Properties predicted by machine learning for possibly hypothetical materials (not simulated directly):

When a Pt-for-Al substitution (PtAl) in zinc aluminate (ZnAl2O4) (space group Fd-3m, no. 227) is calculated with ML-DD-RSH-CAM (remark: further charges may be stable), the donor level (+/0) above Ev is 5.48 eV. We ran ML-HSE on a Fe-for-Ni substitution (FeNi) in Ni3S8Ta2 (space group Pbam, no. 55) (remark: further charges may be stable) and found that its donor level (+/0) above Ev is 0.47 eV. When an Al-for-La substitution (AlLa) in lanthanum copper oxyselenide (LaCuOSe) (space group P4/nmm, no. 129) is calculated with ML-HSE (remark: further charges may be stable), the donor level (+/0) above Ev is 0.01 eV. When interstitial P (P_i) in AlGaP2 (space group P-4m2, no. 115) is calculated with ML-r2SCAN with HSE06 band edges (remark: further charges may be stable), the donor level (+/0) above Ev is 1.12 eV. When interstitial Sn (Sn_i) in NbO6SnTa (space group Cc, no. 9) is calculated with ML-DD-RSH-CAM (remark: further charges may be stable), the donor level (+/0) above Ev is 2.86 eV. When Zr on Bi's site in Bi4Zr3O12 (space group Pc) is calculated with ML-r2SCAN with HSE06 band edges (remark: further charges may be stable), the donor level (+/0) above Ev is 3.36 eV. When Bi on the Se site (BiSe) in Bi3LaSe6 (space group P21/m, no. 11) is calculated with ML-DD-RSH-CAM (remark: further charges may be stable), the donor level (+/0) above Ev is 0.32 eV. We ran ML-r2SCAN with HSE06 band edges on a Zr-for-In substitution (ZrIn) in Al3InN4 (space group Cm, no. 8) (remark: further charges may be stable) and found that its donor level (+/0) above Ev is 3.41 eV. When N vacancy in MgZrN2 (space group P3m1) is calculated with ML-r2SCAN with HSE06 band edges (remark: further charges may be stable), the donor level (+/0) above Ev is 2.93 eV. We ran ML-HSE on a Tm-for-Zn substitution (TmZn) in zinc silicon phosphide (ZnSiP2) (space group I-42d, no. 122) (remark: further charges may be stable; 4f levels left out) and found that its donor level (+/0) above Ev is 1.89 eV. We ran ML-r2SCAN+rVV10 with HSE06 band edges on interstitial H in CdSbP (space group C2) (remark: further charges may be stable) and found that its donor level (+/0) above Ev is 0.69 eV. We ran ML-r2SCAN+rVV10 with HSE06 band edges on Se on the Zn site (SeZn) in SeTe3Zn4 (space group P-43m, no. 215) (remark: further charges may be stable) and found that its donor level (+/0) above Ev is 0.24 eV. When interstitial F (F_i) in Ag5CrF8 (space group P21/c, no. 14) is calculated with ML-r2SCAN with HSE06 band edges (remark: further charges may be stable), the donor level (+/0) above Ev is 0.66 eV. When a F-for-S substitution (FS) in Hg2Mg2Mo3O8S10 (space group P63mc, no. 186) is calculated with ML-HSE (remark: further charges may be stable), the donor level (+/0) above Ev is 0.99 eV. When a Br-for-S substitution (BrS) in cadmium sulphide (CdS) (space group P63mc, no. 186) is calculated with ML-HSE (remark: further charges may be stable), the donor level (+/0) above Ev is 2.21 eV. We ran ML-r2SCAN with HSE06 band edges on a La-for-Eu substitution (LaEu) in Eu3GeO5 (space group P4/ncc, no. 130) (remark: further charges may be stable) and found that its donor level (+/0) above Ev is 1.56 eV. When C vacancy in C12H18 (space group R-3) is calculated with ML-HSE (remark: further charges may be stable), the donor level (+/0) above Ev is 0.55 eV. When Sn on the As site (SnAs) in As2O7Sn (space group P21/c, no. 14) is calculated with ML-DD-RSH-CAM (remark: further charges may be stable), the donor level (+/0) above Ev is 2.77 eV. When Hg on Cu's site in Cu2HgTiSe4 (space group Pmn21) is calculated with ML-r2SCAN with HSE06 band edges (remark: further charges may be stable), the donor level (+/0) above Ev is 1.13 eV. When F on O's site in V2O5 (space group Cc) is calculated with ML-DD-RSH-CAM (remark: further charges may be stable), the donor level (+/0) above Ev is 2.35 eV. We ran ML-DD-RSH-CAM on a Sr-for-Zn substitution (SrZn) in MgO3Zn2 (space group Imm2, no. 44) (remark: further charges may be stable) and found that its donor level (+/0) above Ev is 1.21 eV. When a H interstitial defect (H_i) in Cu2HgS4Sn (space group I-42m, no. 121) is calculated with ML-HSE (remark: further charges may be stable), the donor level (+/0) above Ev is 0.68 eV. When a Sb-for-Sn substitution (SbSn) in magnesium tin nitride (MgSnN2) (space group I-42d, no. 122) is calculated with ML-DD-RSH-CAM (remark: further charges may be stable), the donor level (+/0) above Ev is 2.52 eV. We ran ML-DD-RSH-CAM on a H interstitial defect (H_i) in Ba9Ca3CdS14Sn (space group R3m, no. 160) (remark: further charges may be stable) and found that its donor level (+/0) above Ev is 1.78 eV.